Estimated by a model fitted to DFT

Compound, Method, Work of separation W_sep [J/m^2]
P21/m HfTe3(001) on Fm-3m ThGe(100), surrogate r²SCAN+rVV10, 1.03
MgCl₂(0001) (P3̄m1)/Al₂TiO₅(010) (Cmcm) interface, surrogate r²SCAN+rVV10, 0.25
HoAuSn(110) (F4̄3m)/CuGaSe₂(110) (I4̄2d) interface, surrogate r²SCAN+rVV10, 1.31
Ra(110) (Im3̄m)/Mg(0001) (P6₃/mmc) interface, surrogate r²SCAN+rVV10, 0.89